Estimated by a model fitted to DFT

formula	functional	remark	work of separation [J/m²]
Fm3̄m Al(100) grown on P6₃22 Ni₃N(101̄1)	ML-r²SCAN+rVV10	-	4.5
Fm-3m Tl2PtCl6(110) on Pa-3 MgTe2(110)	ML-r²SCAN+rVV10	-	0.5
Pnnm CuSe₂(101) grown on P4/mmm CoPt(101)	ML-r²SCAN+rVV10	-	2.1
Pm3̄m Cu₃Au(111) grown on Fm3̄m SrF₂(111)	ML-r²SCAN+rVV10	this method failed a lab check: work of separation	0.5